Estimates for ideal, clean interfaces

[estimated r2SCAN+rVV10] L21 Co2MnAl(111) on fcc Pt(110): W_sep = 5.6 J/m^2
[estimated r2SCAN+rVV10] hcp Lu(10-11) on cubic Sc3InN(110): W_sep = 2.3 J/m^2
[estimated r2SCAN+rVV10] tetragonal Si3Ge(110) [diamond structure (100)] on cubic Li2Te(111): W_sep = 0.6 J/m^2
[estimated r2SCAN+rVV10] spinel Co3O4(100) on cubic BaSnO3(100): W_sep = 2.3 J/m^2
[estimated r2SCAN+rVV10] Fm-3m NbN(100) on Pm-3m PbTiO3(100) (remark: this method failed a lab check: work of separation): W_sep = 1.6 J/m^2
[estimated r2SCAN+rVV10] R-3m Th3N4(0001) on R-3m LaCuO2(11-20): W_sep = 1 J/m^2
[estimated r2SCAN+rVV10] tetragonal AlInP2(100) [zincblende (110)] on rhombohedral KErS2(10-14): W_sep = 0.7 J/m^2
[estimated r2SCAN+rVV10] cubic Fe(100) on cubic ZrB12(111): W_sep = 5.2 J/m^2
[estimated r2SCAN+rVV10] cubic Na2Se(111) on cubic LaP(100): W_sep = 0.5 J/m^2
[estimated r2SCAN+rVV10] perovskite SrBiO3(10-1) on monoclinic BiSe2(100): W_sep = 1 J/m^2
[estimated r2SCAN+rVV10] cubic CdTe(110) on rhombohedral RbDyO2(10-11): W_sep = 0.7 J/m^2
[estimated r2SCAN+rVV10] Pm-3m RuAl(100) on I4/mmm La2BiO2(101): W_sep = 2.6 J/m^2
[estimated r2SCAN+rVV10] fcc Al(111) on orthorhombic antiperovskite Sr3SiO(100) (remark: this method failed a lab check: work of separation): W_sep = 1.2 J/m^2
[estimated r2SCAN+rVV10] I-42d SiO2(100) on Cc Cu2SiS3(010): W_sep = 1.7 J/m^2
[estimated r2SCAN+rVV10] Fm-3m Ir(111) on P63mc CdSe(11-20) (remark: this method failed a lab check: work of separation): W_sep = 1.5 J/m^2
[estimated r2SCAN+rVV10] cubic KZnF3(110) on c-BN(110): W_sep = 0.9 J/m^2
[estimated r2SCAN+rVV10] V(110)/LiNbO3(11−20) interface (remark: this method failed a lab check: a work of adhesion's change between two substrates): W_sep = 3 J/m^2
[estimated r2SCAN+rVV10] orthorhombic FeAl6(100) on cubic FeSi(110) (remark: this method failed a lab check: work of separation): W_sep = 3.5 J/m^2
[estimated r2SCAN+rVV10] Pt(001)/polar orthorhombic hafnia-type HfO2(110) interface (remark: this method failed a lab check: a work of adhesion's change between two substrates): W_sep = 1.8 J/m^2
[estimated r2SCAN+rVV10] tetragonal Ba3In2O6(001) on tetragonal BiOF(001): W_sep = 0.6 J/m^2
[estimated r2SCAN+rVV10] A15 Nb3Au(100) on cubic Cs2PtCl6(111) (remark: this method failed a lab check: work of separation): W_sep = 1.6 J/m^2
[estimated r2SCAN+rVV10] hexagonal Zr5Si3(0001) on cubic InP(111)A (remark: this method failed a lab check: work of separation): W_sep = 2.8 J/m^2
[estimated r2SCAN+rVV10] C49 ZrSi2(010) on trigonal MgO2H2(0001) (remark: this method failed a lab check: work of separation): W_sep = 0.4 J/m^2
[estimated r2SCAN+rVV10] P63/mmc Sr(10-11) on P-31m Li2ZrF6(20-21) (remark: this method failed a lab check: work of separation): W_sep = 0.4 J/m^2
[estimated r2SCAN+rVV10] cubic ZrO2(111) on orthorhombic K2S3(110): W_sep = 0.5 J/m^2
[estimated r2SCAN+rVV10] cubic AlAs(100) on tetragonal PbTiO3(100): W_sep = 1.8 J/m^2
[estimated r2SCAN+rVV10] trigonal Ta2C(10-10) on hexagonal Ho(10-10): W_sep = 4.6 J/m^2
[estimated r2SCAN+rVV10] monoclinic Pt6Si5(001) on orthorhombic Ni2Ge(100): W_sep = 2.8 J/m^2
[estimated r2SCAN+rVV10] Pnma SrRuO3(100) on Cmcm CaAg(001): W_sep = 2.7 J/m^2
[estimated r2SCAN+rVV10] cubic YPt3(100) on rhombohedral InSe(0001) (remark: this method failed a lab check: work of separation): W_sep = 1.1 J/m^2
[estimated r2SCAN+rVV10] hexagonal Mo2GaC(0001) on cubic YB12(111): W_sep = 7.3 J/m^2
[estimated r2SCAN+rVV10] I4/mmm Ca4Bi2O(001) on P63mc MgTe(10-10): W_sep = 0.5 J/m^2